Surrogate-model predictions for known or invented materials (not simulated directly)

| compound | symmetry | theory | remark | result |
|---|---|---|---|---|
| CsCaYCl6 | P312, no. 149 | ML-r²SCAN+rVV10 | - | predicted VBM–CBM gap 5.8 eV |
| Lu2Mo2O7 | I41/a, no. 88 | ML-r2SCAN meta-GGA | - | enthalpy of formation -2.9 eV per atom |
| SmB2C | Pbam, no. 55 | ML-r2SCAN meta-GGA | - | enthalpy of formation -0.6 eV per atom |
| a-Si–Y–Al–O–N (23.8 at.% Si, 12.3 at.% Y, 3.6 at.% Al, 38 at.% O and 22.3 at.% N) | - | ML-r2SCAN meta-GGA | a learned potential made the glass | formation energy -2.5 eV per atom |